Surrogate-model predictions

[ML-HSE06] bixbyite In2O3, complex formed by an O interstitial and Ag at the In position: E_b for neutral defects (> 0 is attractive) = 1.51 eV
[ML-estimated r²SCAN] hexagonal SiC (space group P6_3mc), migration of the Hf interstitial, 4H, 2+ charge state: migration barrier = 2.28 eV
[ML-estimated HSE06] α-Al2O3, complex formed by Li at the Al position and Li at the Al position: E_b for neutral defects (> 0 is attractive) = 1.42 eV
[ML-estimated HSE06] hexagonal La2O3, complex formed by Si at the La position and C at the O position (remark: shallow levels aren't counted): E(+5/+3) - E_VBM = 2.78 eV
[ML-estimated HSE06] beta-Si3N4, complex formed by Sn at the Si position and Ag at the Si position: E_b for Ag_Si′′ + Sn_Si× -> (Ag_Si–Sn_Si)′′ (> 0 is attractive) = 0.1 eV
[surrogate HSE06] monoclinic ZrO2 (space group P2_1/c), complex formed by F at an interstitial site and Li at the Zr position (remark: shallow levels aren't counted): E(−2/−4) - E_VBM = 2.44 eV
[ML-HSE06] orthorhombic Si2N2O (space group Cmc2_1), complex formed by Cu at an interstitial site and Te at the N position (remark: shallow levels aren't counted): E(+2/0) - E_VBM = 3.55 eV
[ML-predicted HSE06] GaN, complex formed by P at the Ga position and Cl at the N position (remark: shallow levels aren't counted): E(+4/+2) - E_VBM = 1.43 eV
[surrogate HSE06] zinc-blende SiGe, complex formed by N at an interstitial site and As at the Si position, ordered alloy: E_b for neutral defects (> 0 is attractive) = 1.1 eV
[ML-r²SCAN] tetragonal ZrSiO4 (space group I4_1/amd), migration of the As interstitial, zircon-type, 1- charge state: migration barrier = 0.63 eV
[estimated HSE06] monoclinic InGaZnO4 (space group P2/m), complex formed by Sn at the Ga position and K at the In position, ordered alloy: E_b for K_In′′ + Sn_Ga• -> (K_In–Sn_Ga)′ (> 0 is attractive) = 0.58 eV
[ML-HSE06] alpha-quartz SiO2 (space group P3221), interstitial Cu next to interstitial O: E_b for Cu_i• + O_i′ -> (Cu_i–O_i)× (> 0 is attractive) = 2.44 eV
[ML-estimated HSE06] diamond (C), complex formed by substitutional Nb and substitutional B (remark: shallow levels aren't counted): E(0/−1) - E_VBM = 4.89 eV
[estimated HSE06] rhombohedral perovskite LaAlO3, complex formed by an Al vacancy and C at the O position (remark: shallow levels aren't counted): E(−3/−4) - E_VBM = 3.97 eV
[ML-predicted r²SCAN] BN (space group P63/mmc), La migration by the interstitial mechanism, hexagonal, charge +3: migration barrier = 1.07 eV
[ML-HSE06] β-Ga2O3, complex formed by F at an interstitial site and Y at the Ga position: E_b for neutral defects (> 0 is attractive) = 0.62 eV